Estimates for ideal, clean interfaces

{"compound": "Y(0001) on SrSnO3(001) (orthorhombic perovskite structure)", "method": "ML-estimated r²SCAN+rVV10", "remark": "this method failed a lab check: a work of adhesion's change between two substrates", "W_sep [J/m2]": 4.4}
{"compound": "TiIr3 (100) [Pm-3m]/Bi2Te3 (0001) [R-3m]", "method": "ML-estimated r²SCAN+rVV10", "remark": "this method failed a lab check: work of separation", "W_sep [J/m2]": 2}
{"compound": "P42/mnm RuO2(100) on P3121 GeO2(10-11)", "method": "ML-estimated r²SCAN+rVV10", "remark": "this method failed a lab check: work of separation", "W_sep [J/m2]": 1.6}
{"compound": "Co (0001) coating on HfO2 (100) (polar orthorhombic hafnia structure)", "method": "ML-estimated r²SCAN+rVV10", "remark": "this method failed a lab check: a work of adhesion's change between two substrates", "W_sep [J/m2]": 1.4}